Machine-learning estimates, not calculations

formula; theory; interfacial work of separation [J/m2]
Pm-3m TiRe(100) on P4132 Mo3Al2C(100); estimated r2SCAN+rVV10; 6.51
Pm-3m LaMg(110) on Pmmn RuB2(110); estimated r2SCAN+rVV10; 3.41
Pb₂O₃(101̄) (P2₁/c)/TaBO₄(110) (I4₁/amd) interface; estimated r2SCAN+rVV10; 1.41
LaCuOSe(100) (P4/nmm)/AlAs(110) (F4̄3m) interface; estimated r2SCAN+rVV10; 0.66